ML-r2SCAN+rVV10 shifted to the HSE06 gap gives C₈H₁₂F₆N₄O₆Se₂Zn (P1̄, #2) a photovoltaic efficiency limit of a 0.5 μm film from direct optical transitions of 0.0 %.
ML-r2SCAN predicts that BRh₄Sn₃ (Pm, #6) has a λ × ρ_0 of 20.1 ×10⁻¹⁶ Ω m².
ML-r2SCAN predicts that Ca₂GaIn₈ (P4/mmm, #123) has a visible light transmittance of a 10 nm film of 19.5 %.
ML-r2SCAN gives MgIr47Cu16 (I4/mmm) a magnitude of the spin polarisation P at the Fermi energy of 2.4 %.